Neural-network predictions for materials that may not exist (not first-principles results).

VRhIrZn (P4mm)
functional: ML-r²SCAN
smallest principal plasma frequency: 3.25 eV